Approximate values: calculated results with some random noise added.

The approximate r²SCAN prediction for the site energy when replacing arsenic in the interior of In0.5Ga0.5As, with the main interface site taken as zero of As- or P-site Sb at the In0.5Ga0.5As-on-InP(001) interface (1.43 × 10¹⁴ atoms per square centimeter) is about 0.01 eV.
Note on substitutional B on the Al, Ga or In site at the In0.5Al0.5As/In0.5Ga0.5As(001) heterointerface (1.44 × 10¹⁴ atoms per square centimeter): site energy when replacing aluminum in the interior of In0.5Al0.5As, with the main interface site taken as zero with approximate r²SCAN is 0.1 eV.
Based on approximate HSE, the E(Si site, interior of Si) − E(main interface site) for substitutional Tl on Ge or Si sites at the Si0.5Ge0.5/Si(110) interface (1.19 × 10¹⁴ atoms per square centimeter) (remark: the alloy is an ordered stand-in) is estimated at about 0.2 eV.
With exchange and correlation described by approximate HSE, the E_rel of the interface interstitial vs. the main interface site for Cl as an interstitial at the interface of In0.5Al0.5P on In0.5Ga0.5P(001) (1.55×10¹⁴ per cm²) is about -0.09 eV.
